{"formula": "non-crystalline arsenic-antimony-tellurium (16 at.% As, 32 at.% Sb and 52 at.% Te)", "xc": "ML-r2SCAN+rVV10", "remark": "a learned potential made the glass", "modulus of elasticity [GPa]": 21.3}
{"formula": "non-crystalline Si16.1Ti8.7Ta5.4Sr3.4O66.4", "xc": "ML-r2SCAN+rVV10", "remark": "a learned potential made the glass", "modulus of elasticity [GPa]": 73}